Crystal & Symmetry & Method & Result \\
\hline
Cu5BMg4 & P4/mmm, #123 & ML-r2SCAN meta-GGA & width of hyperbolic range 0.00 eV \\
P6_3/mmc MoSe2(0001)/P6_3mc BeO(11-20) & - & ML-r2SCAN+rVV10 & interface dipole 0.0 eV \\
IrCu6Pt5 & Cmmm, #65 & ML-r2SCAN meta-GGA & reflectance (450 nm) 60 % \\
NiRhCu & P21/m & ML-r2SCAN meta-GGA & reflectance (650 nm) 71 % \\